Estimated by a model fitted to DFT

4H-SiC, +3 state of Lu on the Si site paired with a Si vacancy / ML-r2SCAN / long-range migration barrier: 5.01 eV
YF3 (space group Pnma), Cu migration by the interstitial mechanism, orthorhombic, charge +1 / surrogate HSE06 / long-range migration barrier: 1.11 eV
HfO2 (space group Pca21), N(i) in charge state +3, polar orthorhombic / ML-predicted r2SCAN / kinetic barrier to long-range diffusion: 0.93 eV
GaSb, Sr interstitial in the +2 charge state, zinc-blende / ML-predicted r2SCAN / migration barrier: 1.28 eV
HfZrO4 (space group Pc), Cr migration by the interstitial mechanism, ordered ferroelectric, charge +3 / ML-r2SCAN / migration enthalpy: 2.63 eV
SiO2, interstitial Br [+1], α-quartz / ML-HSE06 / rate-limiting migration barrier: 0.57 eV
Cu2O, Ta atom at an interstitial site [+4], cuprite / estimated r2SCAN / migration barrier: 1.02 eV
GeO2 (space group P3121), Pd(i)(+1), α-quartz / ML-HSE06 / long-range migration barrier: 0.46 eV
YOF, -3 state of substitutional B on the Y sublattice diffusing with a Y vacancy, rhombohedral / estimated r2SCAN / migration barrier: 2.35 eV
GaAs (space group F-43m), interstitially diffusing Re in the +3 charge state, zinc-blende / ML-estimated HSE06 / migration barrier: 1.6 eV
Ga2O3, Nb interstitial, q = +2, β-phase / ML-predicted HSE06 / migration barrier: 1.13 eV
CdTe (space group F-43m), mobile interstitial Ta [+1], zinc-blende / surrogate HSE06 / migration barrier: 1.13 eV
Si2N2O (space group Cmc21), +1 state of F on interstitial sites, orthorhombic / surrogate r2SCAN / migration energy: 1.26 eV
ZrSiO4 (space group I41/amd), C migration by the vacancy mechanism, zircon-type, on O's site, paired with a vacancy of O, charge -2 / ML-predicted HSE06 / energy barrier for diffusion (excluding formation): 3.94 eV
zinc-blende InP, Ge interstitial with charge +1 / ML-HSE06 / migration barrier: 0.95 eV
SnO2 (space group P42/mnm), As atom at an interstitial site [-1], rutile / ML-estimated HSE06 / migration barrier: 0.9 eV
Y2O3 (space group Ia-3), Cd_i in charge state +2, bixbyite / ML-r2SCAN / hopping barrier for long-range diffusion: 0.94 eV
Sc2O3, As_O bound to a nearest-neighbour O vacancy in charge state -1, bixbyite / ML-HSE06 / diffusion barrier: 3.35 eV
TaN (space group P-6m2), Pd substituting N and migrating via a N vacancy, WC-type / ML-estimated r2SCAN / migration barrier: 4.69 eV
SiGe (space group F-43m), S interstitial in charge state -2, ordered zinc-blende / surrogate r2SCAN / migration barrier: 1.29 eV
α-Al2O3, interstitial Sb atom, q = +1 / ML-estimated HSE06 / migration barrier: 2.1 eV
fcc iridium, vacancy-mediated vanadium diffusion on the iridium sublattice / estimated r2SCAN / migration barrier: 2.29 eV
rhombohedral LaAlO3, Fe on interstitial sites carrying total charge +2 / ML-predicted r2SCAN / migration barrier: 2.16 eV
Si3N4 (space group P63/m), mobile interstitial He with charge +2, β-phase / ML-estimated r2SCAN / hopping barrier for long-range diffusion: 0.29 eV